Within ML-r2SCAN, the (110) face of Br1 K1 (Fm-3m, cubic) is found to have a surface energy of 0.20 J/m². The (021) face of O7 Sb2 Zn2 (Cc, monoclinic) was studied in ML-r2SCAN, where its surface energy equals 1.32 J/m². The (100) face of Bi1 Mg1 Sb1 (P4/nmm, tetragonal) was studied in ML-r²SCAN+rVV10, where its surface energy equals 0.47 J/m². Within ML-r2SCAN, the (0001) surface of Sc8CP3S4 (R-3m) is found to have a surface energy of 1.52 J/m². The (112) face of Al4 Ra1 (I4/mmm, tetragonal) was studied in ML-r2SCAN, where its surface energy equals 0.75 J/m². The (0001) surface of BeTl2Te (R-3m) was studied in ML-r²SCAN+rVV10, where its surface energy equals 0.26 J/m². Within ML-r2SCAN, the (221) face of Ge2 Ni1 Sc2 (P4/mbm, tetragonal) is found to have a surface energy of 1.45 J/m². Within ML-r2SCAN, the (001) face of Al1 Na1 Si1 (P4/nmm, tetragonal) is found to have a surface energy of 0.24 J/m².